ML estimates for known or invented materials

formula, space group, case, theory, remark, result
orthorhombic praseodymium gallate(100) surface, -, from the bulk band edges, ML-r2SCAN, 4f levels left out, electron affinity χ 2.4 eV
C7H6ClFN2O, "P-1, No. 2", -, ML-r2SCAN+rVV10 shifted to the HSE06 gap, -, long-wavelength birefringence 0.4
AgZn3InTe5, "P1, No. 1", -, ML-r2SCAN, -, electron Fröhlich coupling constant 0.21
potassium hexabromotitanate, "Fm-3m, No. 225", -, ML-r2SCAN+rVV10, -, effective hole mass for density of states calculations 5 m_e
Ge20H16Cl2Tc4O8Th, "P-1, No. 2", -, ML-HSE06, -, predicted min. direct gap (incl. SOC) 2.1 eV
TaFe3Pt12, P4/mmm, -, ML-r2SCAN, -, volume per atom 15 Å3/atom
Hf9Al8B12, "P-3m1, No. 164", -, ML-PBEsol, -, DOS at the Fermi level 0.24 per eV per atom
Ni3Zn4In, "Pmma, No. 51", -, ML-r2SCAN, -, E_coh per atom 2.9 eV/atom
Zn8BiSbPd4, C2/m, -, ML-r2SCAN, -, solar absorptance at zero transmittance 34 %
Ti2Al5Ni4Pt4Au5, "P1, No. 1", -, ML-r2SCAN, -, formation enthalpy with spin-orbit coupling -0.6 eV/atom
Ca4Cu3Au, "I422, No. 97", -, ML-r2SCAN, -, average imaginary part of the interband relative permittivity (800–2500 nm) 31
Ca7Sc4ZnOs4O24, Pmna, -, ML-r2SCAN, -, "volume dependence of the magnetic moment, ∂ln m/∂ln V 0.3"